Lu2Cd3Cu3O9 [P-1] was studied in ML-r2SCAN meta-GGA, where its high-frequency dielectric constant ε∞ (r2SCAN) equals 5.74.
AlRuO4 [P2_1/c, No. 14] was studied in ML-HSE06 hybrid DFT, where its electronic dielectric constant equals 7.71.
LiSr2AsSe [P6_3/mmc, No. 194] was studied in ML-r2SCAN+rVV10 and HSE06, where its electronic dielectric constant equals 6.00.
Ca2Pb3O8 [C2/m, No. 12] was studied in ML-r2SCAN meta-GGA, where its high-frequency dielectric constant ε∞ (r2SCAN) equals 4.27.
C34H22F4 [P-1] was studied in ML-r2SCAN meta-GGA, where its high-frequency dielectric constant ε∞ (r2SCAN) equals 3.17.
YGdCuTiO6 [Pc, No. 7] was studied in ML-HSE06, on the structure from r2SCAN+U, where its electronic dielectric constant equals 4.84.
aluminium tantalate [Im-3m, No. 229] was studied in ML-HSE06 hybrid DFT, where its electronic dielectric constant equals 3.36.
La9AlB2Te9O9 [P21/c] was studied in ML-HSE06 hybrid DFT, where its electronic dielectric constant equals 6.44.
Al6SiTe3O20 [Cmmm, No. 65] was studied in ML-r2SCAN and HSE06, where its electronic dielectric constant equals 3.44.
Within ML-HSE06 hybrid DFT, H8C4I4BrCl3 [Pna2_1, No. 33] is found to have an electronic dielectric constant of 3.38.
Within ML-HSEsol, AgZn2CoS4 [P-1, No. 2] is found to have an electronic dielectric constant of 6.93.
Al14Fe2Ge8Se7S [R-3, No. 148] was studied in ML-r2SCAN and r2SCAN+rVV10, where its electronic dielectric constant equals 10.7.